Estimated by a model fitted to DFT

A pair made of P incorporated on the C sublattice and Cd incorporated on the Si sublattice in 3C-SiC (space group #216) was studied in ML-estimated HSE06, where its binding energy ((Cd$_\text{Si}$–P$_\text{C}$)′ formed from Cd$_\text{Si}$′′ + P$_\text{C}^{•}$, > 0 is attractive) equals 1.08 eV.
Within surrogate HSE06, a pair made of Mn incorporated on the Hf sublattice and Ba incorporated on the Hf sublattice in monoclinic HfO$_{2}$ (space group #14) is found to have a binding energy ((Ba$_\text{Hf}$–Mn$_\text{Hf}$)′′ formed from Ba$_\text{Hf}$′′ + Mn$_\text{Hf}^{×}$, > 0 is attractive) of 0.76 eV.
A pair made of interstitial Fe and C incorporated on the O sublattice in β-Ga$_{2}$O$_{3}$ (space group #12) was studied in estimated HSE06, where its binding energy ((C$_\text{O}$–Fe$_\text{i}$)$^{•••••}$ formed from C$_\text{O}^{••••}$ + Fe$_\text{i}^{•}$, > 0 is attractive) equals -1.32 eV.
A pair made of interstitial vanadium and interstitial Li in α-GaN was studied in ML-estimated HSE06, where its binding energy (neutral defects, > 0 is attractive) equals 0.51 eV.
Within ML-estimated HSE06, a pair made of W incorporated on the Zr sublattice and Nb incorporated on the Zr sublattice in monoclinic ZrO$_{2}$ (space group #14) is found to have a binding energy ((Nb$_\text{Zr}$–W$_\text{Zr}$)$^{•}$ formed from Nb$_\text{Zr}^{•}$ + W$_\text{Zr}^{×}$, > 0 is attractive) of 0.08 eV.